Machine-learning estimates (not simulated directly):

Compound & Symmetry & System & Functional & Remark & Result \\
\hline
BaZn2GaLi & I4mm & - & ML-r2SCAN & - & bulk modulus K 37 GPa \\
RuGa on AlP(001) & - & - & ML-r2SCAN & - & specific interface energy γ$_i$ 0.8 J m-2 \\
Y$_3$ScMg$_{12}$ & P4/mmm & - & ML-r2SCAN & - & Drude plasma energy ħΩ_p 4.1 eV \\
Pt(110) contact to 1L GeS & - & - & ML-r²SCAN+rVV10 with HSE06 band edges & this method failed a lab check & φ$_{Bn}$ 1.0 eV \\
Sr$_2$Cu$_2$NiS$_2$Se$_2$(105) & I4/mmm & - & ML-r2SCAN & - & r2SCAN E$_{ad}$(CH$_3$) 0.7 eV \\
cubic LaAlO$_3$(110) deposited on cubic Mg$_3$NF$_3$(100) & - & - & ML-r²SCAN+rVV10 with HSE06 band edges & - & band offset VBM(film) − VBM(substrate) -1.3 eV \\
Sr$_4$As$_2$O & Pbca & - & ML-r²SCAN+rVV10 & - & formation energy per atom -1.9 eV/atom \\
W$_2$Se$_3$S & P$\bar{6}$m2 & neutral W vacancy, W-rich growth conditions & ML-r²SCAN+rVV10 & - & formation energy 5.5 eV \\
monolayer Bi2Se3 on As(0001) & - & - & ML-r²SCAN+rVV10 & - & work per unit area to rigidly separate the interface 0.3 J m-2 \\
amorphous Sc94Sr6 oxynitride with 27% N & - & - & ML-r²SCAN+rVV10 & a learned potential made the glass & dens. 3.9 g cm⁻³ \\
Ba$_3$SrRu$_2$O$_9$ & P$\bar{3}$m1 & at T = 300 K & ML-r2SCAN & - & phonon thermal conductivity of the isotopically pure crystal 2.1 W/(m K) \\
Na(110) in contact with VN(110) (rock salt type) & - & - & ML-r²SCAN+rVV10 & this method failed a lab check & work of separation W$_{sep}$ 1.5 J m-2 \\
amorphous Si45Mg31Sr24 oxide & - & - & ML-r2SCAN & a learned potential made the glass & predicted E$_g$ including tail states 4.3 eV \\
Ba2AsN3 & Cmce & neutral N vacancy, N-rich & ML-r2SCAN & - & formation energy 1.3 eV \\
melt-quenched amorphous In$_{29.9}$Sn$_{7.3}$Ge$_{1.1}$O$_{61.7}$ & - & - & ML-r²SCAN+rVV10 & a learned potential made the glass & tensile modulus 111 GPa \\
film of PbLa on HfO$_2$ & - & - & ML-r2SCAN & a learned potential made the glass & unrelaxed W$_{ad}$ 2.4 J m-2 \\
Y$_6$TeO$_{12}$ & Pnnm & temperature: 300 & ML-r2SCAN & - & directionally averaged lattice thermal conductivity κ$_l$ at 300 K for a monoisotopic composition (Peierls–Boltzmann equation, r2SCAN) 5 W/(m K) \\
RbCdAlP$_2$(11$\bar{1}$) & P2/m & - & ML-r2SCAN & - & E$_{vac}$ − E$_{VBM}$ 3.8 eV \\
NaP & P212121 & O on P's site & ML-DD-RSH-CAM & further charges may be stable & transition level ε(0/+1) measured from the VBM 0.5 eV \\
4H-SiC covered by Ti$_{0.5}$Ta$_{0.5}$O$_{1.93}$N$_{0.21}$ & - & - & ML-r²SCAN with hybrid band edges & a learned potential made the glass; this method failed a lab check & conduction band offset (CBO, the insulator minus the semiconductor) -0.3 eV \\
Sr2Ge8Se11S & Cmcm & Ge on S's site, in the growth that favours it most & ML-r²SCAN+rVV10 with HSE06 band edges & further charges may be stable & midgap formation energy 1.5 eV \\
Tl$_2$Cu$_2$ZrTe$_4$ & C222 & - & ML-r²SCAN+rVV10 & - & formation energy per atom -0.5 eV/atom \\
Ag$_2$AlGaO$_4$(11$\bar{2}$0) & P$\bar{3}$m1 & from the bulk band edges & ML-HSE06 & - & E$_{vac}$ − E$_{VBM}$ 6.0 eV \\
Ca$_2$N in contact with Ge(100) & - & - & ML-r²SCAN with HSE06 band edges & this method failed a lab check & φ$_{Bn}$ 0.4 eV \\
ScZrPd$_6$ & P4/mmm & - & ML-r2SCAN & - & bulk modulus K 173 GPa \\
V$_4$CAs$_2$N & P$\bar{3}$m1 & neutral As vacancy, As-rich growth conditions & ML-r2SCAN & - & formation energy 1.3 eV \\
NbVCoPt & Pmmm & - & ML-r2SCAN & - & Drude plasma energy ħΩ_p 4.5 eV \\
Mo(111) contact to 1L InSe & - & - & ML-r²SCAN+rVV10 with HSE06 band edges & this method failed a lab check & φ$_{Bn}$ 1.0 eV \\
Cs$_2$(SH)(SeH) & P4$_2$/m & (100) facet, from the bulk band edges & ML-r²SCAN+rVV10 & - & E$_{vac}$ − E$_{VBM}$ 4.5 eV \\
Ca$_4$YSb$_5$ & I4/mmm & - & ML-r2SCAN & - & predicted band-gap energy 0.0 eV \\
HgCdTe$_2$(116) & P$\bar{4}$m2 & from the bulk band edges & ML-r²SCAN+rVV10 & - & E$_{vac}$ − E$_{VBM}$ 5.3 eV \\
amorphous SiO2/HfO2 with an oxide layer of 50% Al and 50% Zr, at 10.9×10¹⁴ cations/cm² & - & - & ML-r2SCAN & a learned potential made the glass; this method failed a lab check; the HfO2 is largely crystalline & V$_t$ shift 0.04 V \\